Estimates, from a fitted model

Each compound, then its ML-estimated fundamental band gap [eV]
ZnGa4Sb4Se (R3m) = 0.91
PdAl1.5In0.5Se4 = 1.46
Ho2H2PtO6 = 2.69
NiCeSb (F-43m) = 0.47
CsTaMoO6 = 3.25
Ca0.1Cu0.9O = 1.19
Hg7.5N3.88I0.12Cl6 = 2.25
Sr3S2O8 = 7.02
Eu5Sn3O12F = 2.78
ScBr3 = 3.95
CsPb0.29Sn0.71I3 = 1.30
Hg0.82V0.18Te = 0.52
Na0.2Li1.8PS3 = 3.63
Ta5O7F11 = 4.84
S0.99Se0.01 = 2.68
NbS2AgO7 (Cmcm) = 3.00
RbAlI3 (I4/mmm) = 3.27
K3Zr2AgN2O3 = 2.55
Be0.06Ga0.92Te0.08As0.94 = 1.38
Tl2SeBr6 (P4/mnc) = 2.07
Rb0.04Tl0.96Se = 0.84
LaCr0.1As0.9O3 = 2.55
NaIn5Se5.6S2.4 = 2.09
NiAu3I11 = 0.83